These calculated values have been blurred a little, so none is exact.

Method: approximate HSE; property: binding energy (positive if they attract) (Fermi level at the conduction band's bottom); structure: Li on Zn's site next to Si on Zn's site in wurtzite ZnO (P63mc) (remark: Li_Zn probably holds its hole too weakly here); value: about 1.18 eV.
If you need the segregation energy (from the interior of Si0.25Ge0.75) for the Ge/Si₀.₂₅Ge₀.₇₅(001) heterojunction with O incorporated interstitially at the interface (1.59×10¹⁴ atoms/cm²) (remark: the alloy is an ordered stand-in), approximate r²SCAN gives about 0.00 eV.
Turning to Hᵢ–V(Si) in beta-silicon nitride (remark: the host may rearrange around v_Si–H_i(-1)), the approximate HSE metastable transition level above valence band (-1/-2) amounts to about 2.37 eV.
Q: What is the approximate r²SCAN upper bound on the migration barrier (in all three dimensions) for Pdᵢ migration in rutile germania (P4₂/mnm, +2 charge state)? A: 2.4 eV.
Approximate HSE puts the transition level above valence band (0/-1) for Sc on Mg's site next to a vacancy of O in MgO (Fm-3m) (remark: at or just beyond a band edge in HSE06) at about 6.49 eV.
Within approximate r²SCAN, the segregation energy (from the interior of In0.5Ga0.5P) for an interstitial fluorine atom at the interface of In₀.₅Al₀.₅P grown on (001)-oriented In₀.₅Ga₀.₅P (1.55×10¹⁴ atoms/cm²) comes to about -0.58 eV.
For a system consisting of the P impurity occupying Si site 3 in layer 5 of an amorphous Ti₀.₅₀(Si,Ge)0.50 contact to Si₀.₅Ge₀.₅ (1 Ge and 3 Si neighbors, wide sample 3), the approximate r2SCAN (VASP, relaxed, k points: 3) segregation energy from the bulk is -0.72 eV.
